Q: What does ML-DFT (r2SCAN) give for a PdGe₁₁O₂₄(110) slab (C2/c, #15) (from the bulk band edges)?
A: The ionization energy is 8.30 eV.

Q: What does ML-r²SCAN with HSE06's shift give for amorphous Ta35Hf35Ge30 oxide (remark: a learned potential made the glass; this method failed a lab check)?
A: The estimated Tauc gap is 5.02 eV.

Task: estimate the ML-r²SCAN+rVV10 result for Nb₀.₇₄B₀.₂Si₀.₀₆O₂.₂₇ glass (remark: a learned potential made the glass).
Answer: density 3.72 g/cm³

Task: estimate the ML-r²SCAN+rVV10, quasi-harmonic to first order result for MgZnAl4As4Te2 (Pmn21).
Answer: mean linear thermal expansion at 300 K by r2SCAN 5.4 10⁻⁶/K

Task: estimate the ML-r²SCAN+rVV10 result for monolayer MoSSe (Se side down) on MoSi2(110).
Answer: unrelaxed work of separation 0.77 J/m²

Q: What does ML-DFT (r2SCAN) give for Sb on an a-HfSiO₄ substrate, interfacial oxygen 2 nm⁻² (remark: a learned potential made the glass)?
A: The unrelaxed work of separation is 0.84 J/m².

Q: What does ML-r²SCAN+rVV10 give for C12H10CuN6S2 (C2/c)?
A: The estimated band gap is 1.34 eV.

Task: estimate the ML model of the study of adsorption in HSE06 (starting from r²SCAN's structures) result for a Ti₃Ga₃N(111) slab (Fd3̄m, #227).
Answer: adsorption energy of F by HSE06 -2.28 eV